Surrogate-model predictions

crystal	theory	remark	work of separation [J/m²]
P6222 NbSi2(0001) on C2/m CuAl(10-1)	ML-estimated r²SCAN+rVV10	-	2.99
Re (10-10) [P63/mmc]/Ta4N5 (100) [I4/m] junction	ML-estimated r²SCAN+rVV10	-	3.59
WB (001) [I41/amd]/Sb2Te3 (0001) [R-3m] junction	ML-estimated r²SCAN+rVV10	this method failed a lab check: work of separation	0.92
Pnnm CuSe2(001) on I41/amd MoB(001)	ML-estimated r²SCAN+rVV10	-	2.03
I41/amd Mo2N(100) on I4mm Pb2ZrTiO6(110) [perovskite (100)]	ML-estimated r²SCAN+rVV10	this method failed a lab check: work of separation	2.68
WSi2 (110) [I4/mmm]/Ba2Bi2O5 (10-1) [P21/c] junction	ML-estimated r²SCAN+rVV10	this method failed a lab check: work of separation	1.35
Fm-3m ZrN(100) on I41/amd ZrSiO4(110)	ML-estimated r²SCAN+rVV10	this method failed a lab check: work of separation	1.05
Sr2NBr (10-14) [R-3m]/CaMg2As2 (10-11) [P-3m1] junction	ML-estimated r²SCAN+rVV10	-	0.93
Mo (110)/TaB (111) (CrB type)	ML-estimated r²SCAN+rVV10	this method has passed no lab check, and failed one on pairs that react	5.08
Fm-3m PaAs(100) on Fd-3m HfW2(100)	ML-estimated r²SCAN+rVV10	-	3.14
P-3m1 La2O3(0001) on Fm-3m Li2Te(111)	ML-estimated r²SCAN+rVV10	-	0.75
ZrGe (110) [Pnma]/RbCaF3 (110) [Pm-3m] junction	ML-estimated r²SCAN+rVV10	this method failed a lab check: work of separation	1.1
HfW2 (110) [Fd-3m]/Cu2ZnGeS4 (110) [I-42m] junction	ML-estimated r²SCAN+rVV10	this method failed a lab check: work of separation	3.01
Fm-3m LaH2(111) on P42/mnm RuO2(110)	ML-estimated r²SCAN+rVV10	-	4.16
TiIr3 (111) [Pm-3m]/TaSb2 (10-1) [C2/m] junction	ML-estimated r²SCAN+rVV10	-	2.53
C2/m Ca3V2O8(100) on P-3m1 Tm2O2S(01-11)	ML-estimated r²SCAN+rVV10	-	0.95
Ta(110) on Si-ended W5Si3(110) (W5Si3 structure)	ML-estimated r²SCAN+rVV10	this method has passed no lab check, and failed one on pairs that react	4.45
CuAu(101) on NbC(110) (rock salt structure)	ML-estimated r²SCAN+rVV10	this method has passed no lab check, and failed one on pairs that react	3.29
R-3m RbSmO2(0001) on I41/amd YVO4(100)	ML-estimated r²SCAN+rVV10	-	0.52
NiAl(110) on Hf-ended SrHfO3(010) (orthorhombic perovskite structure)	ML-estimated r²SCAN+rVV10	this method failed a lab check: a work of adhesion's change between two substrates	1.3
Cu3Au (100) [Pm-3m]/GaN (110) [F-43m] junction	ML-estimated r²SCAN+rVV10	this method failed a lab check: work of separation	2.13
W2B (101) [I4/mcm]/PtSi (101) [Pnma] junction	ML-estimated r²SCAN+rVV10	-	3.92
VB (010) [Cmcm]/ScAl3 (110) [Pm-3m] junction	ML-estimated r²SCAN+rVV10	-	4.21
Ir3Si (001) [I4/mcm]/Pd7Se4 (010) [P21212] junction	ML-estimated r²SCAN+rVV10	-	3.03